Surrogate-model predictions

m-zirconium(IV) oxide, Na_Zr-Mg_Zr; ML-HSE06 hybrid DFT (remark: shallow levels aren't counted); (-/3-) defect level below the bottom of the conduction band 3.57 eV
β-gallium sesquioxide (space group C2/m), Ti_Ga-Na_Ga; ML-predicted HSE06 hybrid DFT; binding energy of the complex for Na_Ga^{2-} + Ti_Ga^{+} -> (Na_Ga-Ti_Ga)^{-} (positive means attraction) 1.19 eV
GaAs (gallium monoarsenide), Be_i-O_As; ML-predicted HSE06 hybrid DFT; binding energy of the complex for p-type limit, EF = Ev (positive means attraction) -0.03 eV
bixbyite In2O3 (space group Ia-3), Al on In's site next to Mo on In's site; surrogate HSE06 hybrid DFT; binding energy of the complex for Al_In^{0} + Mo_In^{+} -> (Al_In-Mo_In)^{+} (positive means attraction) 0.01 eV
monoclinic hafnium(IV) oxide (space group P21/c), W_Hf-P_Hf; ML-HSE06 hybrid DFT; binding energy of the complex for EF = Ev + Eg/2 (positive means attraction) 0.33 eV
cubic scandium sesquioxide (space group Ia-3), La_Sc-La_Sc; ML-HSE06 hybrid DFT; binding energy of the complex for La_Sc^{0} + La_Sc^{0} -> (La_Sc-La_Sc)^{0} (positive means attraction) 0.09 eV
4H-carborundum (space group P63mc), Ni_i-Al_Si; ML-HSE06 hybrid DFT; binding energy of the complex for Al_Si^{-} + Ni_i^{0} -> (Al_Si-Ni_i)^{-} (positive means attraction) 0.26 eV
α-Al2O3 (space group R-3c), Nb on Al's site next to interstitial N; ML-estimated HSE06 hybrid DFT (remark: shallow levels aren't counted); (0/-) defect level below the bottom of the conduction band 2.37 eV
anatase titanium(IV) oxide, C_i-N_O; ML-predicted HSE06 hybrid DFT; binding energy of the complex for EF = Ev + Eg/2 (positive means attraction) -0.27 eV
GaN (gallium mononitride), Ga_i-Zr_Ga; ML-estimated HSE06 hybrid DFT (remark: shallow levels aren't counted); (4+/2+) defect level above the top of the valence band 1.52 eV
bulk 2H-moly disulfide (space group P63/mmc), migration of the phosphorus interstitial, neutral charge state; surrogate r2SCAN meta-GGA; migration barrier 0.83 eV
ordered Hf0.5Zr0.5O2 (space group Pc), In_Zr-In_Hf, long-range-ordered alloy; surrogate HSE06 hybrid DFT (remark: shallow levels aren't counted); (0/2-) defect level above the top of the valence band 1.09 eV